These calculated values have been blurred a little, so none is exact.

Checked the approximate HSE E_b (> 0 is attractive) for neutral defects for a defect pair of substitutional Al on the Zn site and substitutional Al on the Zn site in monoclinic InGaZnO4 (P2/m, an ordered alloy) and got -1.02 eV.
The approximate HSE value of the E_b (> 0 is attractive) for (B_Ga–F_i)^+1 from B_Ga^0 + F_i^+1 for a defect pair of substitutional B on the Ga site and the F interstitial in wurtzite GaN (remark: B_Ga–F_i(+1) can rearrange into a lower defect; B_Ga–F_i can rearrange into a lower defect; the host may rearrange around B_Ga–F_i(+1); F_i can rearrange into a lower defect) is about 0.9 eV.
Property: E(solute at interface) − E(solute in bulk InP); system: Sb in place of As or P at the interface of In0.5Ga0.5As on InP(001) (1.43×10¹⁴ per cm²); approximate HSE value: -0.03 eV.
Here the (-3/-4) defect level below the bottom of the conduction band for a defect pair of substitutional Si on the Al site and substitutional Ti on the Al site in alpha-Al2O3 is given by approximate HSE as about -0.09 eV.
Next is S on N's site next to Ti on Al's site in wurtzite AlN (P63mc) (remark: at or just beyond a band edge in HSE06), where approximate PBE0 puts the (0/-1) defect level above the top of the valence band at about 6.26 eV.
The predicted Schottky barrier Φ_n for cubic YPd3(110)/zircon-type CaCrO4(101) (remark: this method failed a lab check: a barrier's change between two metals on one substrate), using approximate r2SCAN+rVV10 with HSE06 band edges, is about 0.74 eV.
Here the valence band step from the second layer to the first layer for the KNbO3/SrTi0.75Zr0.25O3 heterojunction, strained to KNbO3 (001) is given by approximate dielectric-dependent hybrid with spin–orbit coupling as 0.14 eV.
If you need the valence band step from the substrate to the film for P21/m Zn3Mo2O9(001) on Fddd RuAl2(001), approximate r2SCAN+rVV10 with HSE06 band edges gives about -2.33 eV.
Applied to Li_i migration in ordered crystalline InGaZnO4 (P2/m, q=+1), approximate r²SCAN gives the three-dimensional diffusion barrier (upper limit) as 2.75 eV.
The entry for Mn migration by the interstitial mechanism in Si2N2O (Cmc21, orthorhombic, charge 0, unpaired electrons: 3) (remark: In HSE06 the form with 5 unpaired electrons is 0.12 eV lower, and its own barrier is 0.47 eV) records the approximate r²SCAN activation barrier for migration along the (1 0 0) plane (upper bound) as about 2.46 eV.
For reference, the approximate HSE E_b (> 0 is attractive) for neutral defects for a defect pair of substitutional La on the Hf site and substitutional Ta on the Hf site in monoclinic HfZrO4 (Pc, an ordered alloy) is 4.60 eV.
The approximate r²SCAN prediction for the E_m (3D) of diffusion of O-site F via O vacancies in rhombohedral LaAlO3 (R-3c, q=+3) (remark: The guest and the vacancy have formal charges of one sign, so they may repel, and be kept together only by the definition) is 0.3 eV.
